| Formula | Space group | Case | Method | Remark | Result |
|---|---|---|---|---|---|
| Cs$_{4}$Li$_{2}$AsPO$_{8}$ | P$\bar{1}$ | - | ML-r2SCAN | - | predicted energy band gap 4.65 eV |
| NbAu$_{2}$ deposited on aluminum antimonide (001) | - | - | ML-r2SCAN | - | γ$_{int}$ 0.79 J/m2 |
| ReTe$_{2}$ | P$\bar{1}$ | H at an interstitial site (H$_{\mathrm{i}}$) | an ML model of the study of a defect (r²SCAN+rVV10, against HSE06's band edges) | further charges may be stable | defect formation energy E$_{f}$ (E$_{F}$ at midgap, most favorable chemical potentials) 1.48 eV |
| MgHf3Ni8 | R3m | (11-20) surface | ML-r2SCAN | - | work function Φ 4.23 eV |
| Zn0.4375Mg0.5625S0.25Se0.75/Cd0.25Mg0.75S0.375Se0.625 on Cd0.375Mg0.625S(001) | - | - | ML-HSE06+SOC | this method failed a lab check | valence band lineup (Zn$_{0.4375}$Mg$_{0.5625}$S$_{0.25}$Se$_{0.75}$ measured from Cd$_{0.25}$Mg$_{0.75}$S$_{0.375}$Se$_{0.625}$) 0.15 eV |
| indium phosphide channel with an amorphous Al$_{0.5}$Ge$_{0.5}$O$_{1.5}$N$_{0.17}$ dielectric | - | - | ML-r²SCAN with hybrid band edges | a learned potential made the glass; this method failed a lab check | conduction band lineup (Al$_{0.5}$Ge$_{0.5}$O$_{1.5}$N$_{0.17}$ measured from InP) 1.88 eV |
| FePd2 | Amm2 | (111) surface | ML-r2SCAN | - | work function Φ 4.64 eV |
| SrYAgSe$_{2}$S | Cmcm | - | ML-HSE06 | - | predicted energy band gap 2.25 eV |
| CaMgTi$_{10}$O$_{22}$(001) slab | P2$_{1}$/c | - | ML-r2SCAN | - | surface energy γ 0.88 J/m2 |
| Sn in Al at 550 K | - | - | ML-r2SCAN | - | intergranular segregation free energy -0.67 eV |
| Al4SnO7 | Pmn21 | In on Sn's site | ML-r²SCAN with HSE06 band edges | further charges may be stable | donor level (0/+) above E$_{v}$ 1.01 eV |
| Ga8Ge6BPt | P-43m | - | ML-r²SCAN+rVV10 | - | average linear thermal expansion coefficient at room temperature 8.0 10⁻⁶/K |
| YGe(114) slab | I4$_{1}$/amd | - | ML-RPBE | - | RPBE-calculated nitrogen adsorption energy ΔE_N* -0.72 eV |
| cubic zinc sulfide (110) covered by orthorhombic platinum digermanide (110) | - | - | ML-r²SCAN+rVV10 with HSE06 band edges | this method failed a lab check | Schottky barrier height for electrons 1.67 eV |
| MoHoO4Br | C2/m, No. 12 | 300 K | ML-r2SCAN | - | monoisotopic lattice thermal conductivity 1.47 W/(m K) |
| a-Al$_{20.1}$Si$_{13.8}$Y$_{3.4}$O$_{62.8}$ | - | - | ML-r2SCAN | a learned potential made the glass | per-atom formation energy -3.10 eV per atom |
| Al$_{2}$SbP | I$\bar{4}$2d | - | ML-r2SCAN | - | electronic dielectric constant 9.0 |
| Y2Mo3O12 | Pnna | - | ML-r2SCAN | - | predicted energy band gap 4.20 eV |
| TlGdBi$_{2}$Se$_{6}$ | P2$_{1}$/c | - | ML-r²SCAN+rVV10 | - | effective mass of a hole (m*$_{h}$) 0.80 m₀ |
| zirconium(0001)/YLF(101) (scheelite type) interface | - | - | ML-r²SCAN+rVV10 with HSE06 band edges | - | Schottky barrier height for electrons 3.09 eV |
| In$_{0.75}$Ga$_{0.25}$As$_{0.875}$P$_{0.125}$/AlAsSb (43.75% Sb) heterojunction, coherently strained to (001)-oriented GaAs | - | - | ML-HSE06+SOC | this method failed a lab check | valence band lineup (In$_{0.75}$Ga$_{0.25}$As$_{0.875}$P$_{0.125}$ measured from AlAs$_{0.5625}$Sb$_{0.4375}$) 0.02 eV |
| La$_{2}$Sr(SeO$_{3}$)$_{4}$ | P2$_{1}$/c | neutral Se vacancy (VSe), selenium chemical potential at its upper limit | ML-r2SCAN | - | E$_{form}$ 4.34 eV |
| monoclinic boron carbide (010) covered by cubic Cu$_{3}$Au(100) | - | - | ML-r²SCAN+rVV10 with HSE06 band edges | this method failed a lab check | Schottky barrier height for electrons 2.40 eV |
| PbSn$_{3}$O$_{8}$ | Immm | - | ML-r²SCAN+rVV10, without spin-orbit coupling, averaged at 300 K, over all directions | - | average hole effective mass 1.80 m₀ |
| RbCr3S8 | C2/m | - | ML-r²SCAN+rVV10 | - | modulus of elasticity in shear 14.5 GPa |
| copper(001)/yttrium monosilicide (010) (CrB type) interface | - | - | ML-r²SCAN+rVV10 | this method failed a lab check | work of separation 2.38 J/m2 |
| tin selenide (100) (Pnma)/tetragonal copper gallium sulfide (110), fit 2 | - | - | ML-r²SCAN+rVV10 with HSE06 band edges | - | valence band lineup (SnSe measured from CuGaS$_{2}$) 0.39 eV |
| hexagonal tantalum disulfide (0001)/monoclinic hafnium triselenide (001) | - | - | ML-r²SCAN+rVV10 | this method failed a lab check | work of separation 0.30 J/m2 |
| Si$_{8}$H$_{8}$BF$_{2}$NaN$_{2}$O$_{4}$ | P2$_{1}$/m | - | ML-r²SCAN+rVV10 | - | bulk modulus B$_{0}$ 21.2 GPa |
| CuSbS$_{3}$ | R$\bar{3}$ | Cu-site Co (CoCu) | ML-HSE06 | further charges may be stable | donor level (0/+) above E$_{v}$ 0.70 eV |
| RhTe on ZnTe(110) | - | - | ML-r²SCAN with HSE06 band edges | this method failed a lab check | Schottky barrier height for electrons 1.48 eV |
| a-Zr$_{23.8}$Pb$_{7}$Y$_{5.9}$O$_{63.4}$ | - | - | ML-r²SCAN+rVV10 | a learned potential made the glass | energy of formation ΔE$_{f}$ -3.36 eV per atom |